Approximate values from a learned model for possibly hypothetical materials.

Compound & Space group & System & Functional & Remark & Result \\
\hline
orthorhombic Y$_2$Cr$_2$Ni$_3$C$_4$ & Cmmm & (221) face & ML-RPBE & - & adsorption energy of H by RPBE -0.80 eV \\
tetragonal Hf$_2$ZrNbO & P4/mmm & - & ML-DFT (r2SCAN) & - & predicted band gap 0.00 eV \\
monoclinic Sr(IO$_3$)$_2$ & C2/c & - & ML-DFT (r2SCAN) & without LO-TO splitting & highest zone-center phonon frequency 822 cm-1 \\
junction between Al$_{0.75}$Ga$_{0.25}$Sb and In$_{0.9375}$Ga$_{0.0625}$P, strained to InP (001) & - & - & ML-HSE06+SOC & this method failed a lab check & hole barrier from the first layer into the second 0.99 eV \\